Rough figures, taken from calculations and perturbed at random.

Note that the approximate HSE06 hybrid DFT ΔE_seg (In0.5Ga0.5As bulk → interface) for Se in place of As or P at the interface of In0.5Ga0.5As on InP(001) (1.43×10¹⁴ per cm²) is about 0.0 eV.
If approximate PBE0 is used for Ge on Y's site next to Hf on Y's site in cubic Y2O3 (Ia-3), the resulting (2-/-) thermodynamic transition level above the valence band edge is 4.9 eV.
In this work, the CBO (β-Ga2O3 relative to β-AlIn0.25Ga0.75O3) for the β-AlInxGa1−xO3 (x = 0.25)/β-Ga2O3 heterojunction (substrate: β-AlIn0.25Ga0.75O3(001)) at the approximate dielectric-dependent hybrid with spin–orbit coupling level is -0.58 eV.
Using approximate r2SCAN meta-GGA, we find that the upper bound for the barrier height of long-range 3-D migration for Ni_i migration in rhombohedral LiTaO3 (R3c, rhombohedral, q = +2, unpaired electrons: 2) is 2.7 eV.
According to approximate r2SCAN with HSE06 band edges, the barrier height ΦBp for YRh5 on AlGaN2(0001) (remark: this method failed its lab check) equals about 2.23 eV.
With approximate r2SCAN meta-GGA, the change in band lineup (In0.25Ga0.75As minus GaAs) for the Sc-on-Ga or Sc-on-In substitutional defect at the interface of In0.25Ga0.75As on (001) GaAs (0.78×10¹⁴ cm⁻²) is 0.00 eV.
The approximate r2SCAN+rVV10 with HSE06 band edges functional places the CBO (Si3Ge relative to CeO2) for cubic CeO2(110) covered by tetragonal Si3Ge(112) [diamond structure (110)] at -0.3 eV.
For Ir alloyed with Ga (T = 400 K), the most negative segregation energy expected from approximate r2SCAN meta-GGA is -0.54 eV.
The approximate r2SCAN meta-GGA result for the segregation energy relative to bulk germanium of Tl in place of Ge or Si at the interface of Si0.5Ge0.5 on Ge(001) (1.55×10¹⁴ per cm²) (remark: the alloy is an ordered stand-in) is about 0.03 eV.
For monoclinic Ta2O5(100) covered by hexagonal TaB2(0001) (remark: this method failed a lab check: work of separation), the W_sep at the approximate r2SCAN+rVV10 level of theory is 3.1 J m⁻².
Entry for the complex formed by a substitutional La impurity at the Hf site and an O vacancy in o-HfO2 (Pca2_1, orthorhombic): approximate HSE06 hybrid DFT (-/0) thermodynamic transition level above the valence band edge = 5.09 eV.
This section concerns a Cu/β-Ga2O3(010) Schottky contact (remark: this method failed its lab check), whose barrier height ΦBp in approximate r2SCAN with HSE06 band edges is 2.7 eV.
We consider Si0.5Ge0.5 on (111) Si with As substitution for either Ge or Si at the interface (1.95×10¹⁴ cm⁻²) (remark: the alloy is an ordered stand-in), for which the approximate r2SCAN meta-GGA substitutional impurity energy in the first atomic plane of silicon, referenced to the principal interfacial site is about 0.0 eV.
With approximate r2SCAN+rVV10 with HSE06 band edges, the VBO (Mo0.5W0.5S2 relative to InSe) for an InSe/MoxW1−xS2 (x = 0.5) van der Waals heterostructure (remark: this method failed a lab check: barrier for holes) is about 0.75 eV.
Here the (+/2+) thermodynamic transition level above the valence band edge for the complex formed by a substitutional Cl impurity at the C site and a substitutional P impurity at the C site in 4H-SiC is given by approximate HSE06 hybrid DFT as about 2.14 eV.
In the approximate HSE06 hybrid DFT description of migration of the F_O–V_O pair in tetragonal SrTiO3 (I4/mcm, tetragonal, q = +3) (remark: The guest and the vacancy have formal charges of one sign, so they may repel, and be kept together only by the definition), the max. ETS over solute jumps is about 0.2 eV.
Using approximate r2SCAN+rVV10 with HSE06 band edges, we find that the VBO (GeTe relative to Ba2TiO4) for R3m GeTe(11-20) on P21/c Ba2TiO4(10-1) is 3.8 eV.
